crystal & space group & system & theory & remark & result \\
\hline
Ge/Si0.65625Ge0.34375 on Si(001) & - & - & ML-HSE06 + spin-orbit coupling & this method failed a lab check & barrier height for electrons going from Ge to Si$_{0.65625}$Ge$_{0.34375}$ -0.28 eV \\
K$_{2}$AgSb & Cmcm & W incorporated on the Sb sublattice, under the most favorable growth conditions for the defect & ML-r2SCAN+rVV10 with HSE06 band edges & further charges may be stable & formation energy for E$_{F}$ in the middle of the band gap 4.17 eV \\